These calculated values have been blurred a little, so none is exact.

The approximate r2SCAN meta-GGA energy at the top of the highest solute-atom jump for diffusion of zirconium-site germanium via zirconium vacancies in rock-salt zirconium(III) nitride is 0.73 eV.
[approximate r2SCAN meta-GGA] The energy at the top of the highest solute-atom jump for As migration by the vacancy mechanism in ZnTe (F-43m, zinc-blende, on Te's site, paired with a vacancy of Te, charge +1) is about 2.18 eV.
When diffusion of oxygen-site carbon via oxygen vacancies in anatase titanium(IV) oxide (q=0) is treated with approximate HSE06 hybrid DFT, the energy at the top of the highest solute-atom jump is 1.41 eV.
We consider diffusion of tungsten-site vanadium via tungsten vacancies in bcc wolfram, for which the approximate r2SCAN meta-GGA energy at the top of the highest solute-atom jump is about 1.7 eV.
Approximate r2SCAN meta-GGA | Zn migration by the vacancy mechanism in Sc2O3 (Ia-3, bixbyite, on Sc's site, paired with a vacancy of Sc, charge -4) (remark: The guest and the vacancy have formal charges of one sign, so they may repel, and be kept together only by the definition) | energy at the top of the highest solute-atom jump | 1.3 eV
Modelling diffusion of tungsten-site vanadium via tungsten vacancies in bcc wolfram with approximate r2SCAN meta-GGA, one finds that the energy at the top of the highest solute-atom jump is about 1.84 eV.
Estimated energy at the top of the highest solute-atom jump for diffusion of titanium-site indium via titanium vacancies in anatase titanium(IV) oxide (q=-5) (remark: The guest and the vacancy have formal charges of one sign, so they may repel, and be kept together only by the definition) (approximate HSE06 hybrid DFT): 1.86 eV.
The approximate r2SCAN meta-GGA data give the energy at the top of the highest solute-atom jump for diffusion of silicon-site phosphorus via silicon vacancies in 4H-carborundum (q=-2, unpaired electrons: 1) as about 3.5 eV.
For Mg migration by the vacancy mechanism in Au (Fm-3m, fcc, on Au's site, paired with a vacancy of Au), we find the approximate r2SCAN meta-GGA energy at the top of the highest solute-atom jump to be 0.70 eV.
The approximate r2SCAN meta-GGA result for the energy at the top of the highest solute-atom jump of diffusion of gallium-site hafnium via gallium vacancies in zinc-blende gallium monophosphide (q=-2) is 0.1 eV.
Method: approximate r2SCAN meta-GGA; property: energy at the top of the highest solute-atom jump; structure: Ni migration by the vacancy mechanism in ZnO (P63mc, wurtzite, on Zn's site, paired with a vacancy of Zn, charge -2, unpaired electrons: 2); value: 1.13 eV.
Turning to Fe migration by the vacancy mechanism in Al2O3 (R-3c, corundum, on Al's site, paired with a vacancy of Al, charge -3, unpaired electrons: 5) (remark: 1 of the search's elastic bands or relaxations gave no result, which could hide a lower path), the approximate r2SCAN meta-GGA energy at the top of the highest solute-atom jump amounts to 1.9 eV.
The entry for Sc migration by the vacancy mechanism in TiO2 (P42/mnm, rutile, on Ti's site, paired with a vacancy of Ti, charge -5) (remark: The guest and the vacancy have formal charges of one sign, so they may repel, and be kept together only by the definition) records the approximate r2SCAN meta-GGA energy at the top of the highest solute-atom jump as about 1.37 eV.
